Estimates, from a fitted model

# ML-estimated electron affinity [eV]; ML-estimated band gap [eV]; ML-estimated elastic modulus [GPa]
Cc V3N5: 4.27 0.73 220
KSrC3S3N3: 1.88 4.5 22.5
Gd10V2Ag2S21: 4.16 1.6 82
Rb3Os2Cl11: 5.15 1.6 17.0
Zn0.6Sn1.4N2: 4.38 1.4 196
NaO0.8Cl0.2: 0.70 3.5 46.9
RuBr4: 5.30 1.3 18.1
Na2AgC3N3O3: 1.99 3.9 25.2
Mn2Ta2S9: 4.62 1.1 63
GeH5CF3N2: 2.40 5.9 25.1
Na4HN: 1.33 2.3 40.3
Zn1.1Sn0.9N2: 4.34 1.4 183
W0.95Te0.05O2: 4.03 1.0 233
Cs7W3I19: 3.92 1.0 14.1
HgPdSe2: 4.65 0.58 42.0
Li4O6: 3.59 1.7 84